Surrogate-model predictions

We ran estimated r2SCAN+rVV10 on the interface between Pd(111) and TiSi2(001) (C54 structure) (remark: this method has passed no lab check, and failed one on pairs that react) and found that its work of separation is 4.27 J/m2. We ran estimated r2SCAN+rVV10 on Ti(0001) grown on W2C(010) and found that its work of separation is 5.69 J/m2. When AgTcO4(001) grown on tetragonal ZrO2(100) is calculated with estimated r2SCAN+rVV10, the work of separation is 0.86 J/m2. When the interface between La(001) and W2B(101) (CuAl2 structure) is calculated with estimated r2SCAN+rVV10 (remark: this method has passed no lab check, and failed one on pairs that react), the work of separation is 3.4 J/m2. We ran estimated r2SCAN+rVV10 on the interface between Pb(111) and Ta2C(01−11) (anti-CdI2 structure) (remark: this method has passed no lab check, and failed one on pairs that react) and found that its work of separation is 1.84 J/m2. When Fm-3m Cu(110) on Pm-3m HoTl(110) is calculated with estimated r2SCAN+rVV10, the work of separation is 2.72 J/m2. When CrB(111) grown on bcc W(110) is calculated with estimated r2SCAN+rVV10, the work of separation is 5.39 J/m2. We ran estimated r2SCAN+rVV10 on Ta2O5(100) grown on rhombohedral Ga2O3(01-12) and found that its work of separation is 2.76 J/m2. When I-42d CdSnAs2(110) on Pnma ThSe2(101) is calculated with estimated r2SCAN+rVV10, the work of separation is 0.63 J/m2. When Fm-3m Co2MnGa(111) on I4/mcm Hf2Si(211) is calculated with estimated r2SCAN+rVV10, the work of separation is 4.5 J/m2. When InBi(001) grown on Cu2CdSnS4(001) is calculated with estimated r2SCAN+rVV10 (remark: this method failed a lab check: work of separation), the work of separation is 0.33 J/m2. When the interface between Y(0001) and TaSi2(0001) (C40 structure) is calculated with estimated r2SCAN+rVV10 (remark: this method has passed no lab check, and failed one on pairs that react), the work of separation is 3.36 J/m2. When CuAu3(100) grown on SnF3(100) is calculated with estimated r2SCAN+rVV10 (remark: this method failed a lab check: work of separation), the work of separation is 0.6 J/m2. We ran estimated r2SCAN+rVV10 on Na2S(111) grown on rhombohedral Al2O3(0001) and found that its work of separation is 2 J/m2. We ran estimated r2SCAN+rVV10 on Na(110) grown on PtTe2(0001) and found that its work of separation is 0.94 J/m2. We ran estimated r2SCAN+rVV10 on Fm-3m ThN(111) on Pm-3m HfIr3(111) and found that its work of separation is 4.42 J/m2. We ran estimated r2SCAN+rVV10 on Ti6O(10-10) grown on Re(10-10) and found that its work of separation is 5.09 J/m2. We ran estimated r2SCAN+rVV10 on DyH2(111) grown on TaS2(0001) and found that its work of separation is 2 J/m2. When Fm-3m HfN(100) on P4/mmm TiAl(110) is calculated with estimated r2SCAN+rVV10, the work of separation is 2.19 J/m2. We ran estimated r2SCAN+rVV10 on Cmcm CrB(111) on Pm-3m MgAg(100) and found that its work of separation is 2.55 J/m2. When Ag(111) grown on Ta2B(101) is calculated with estimated r2SCAN+rVV10, the work of separation is 2.73 J/m2. When P63mc Ru7B3(0001) on R-3 BaSnF6(11-20) is calculated with estimated r2SCAN+rVV10 (remark: this method failed a lab check: work of separation), the work of separation is 0.7 J/m2. We ran estimated r2SCAN+rVV10 on Pm-3m ZrRh3(110) on Cmc21 BaMgF4(010) (remark: this method failed a lab check: work of separation) and found that its work of separation is 1.14 J/m2. When hexagonal Co(10-10) grown on Al(111) is calculated with estimated r2SCAN+rVV10, the work of separation is 3.81 J/m2.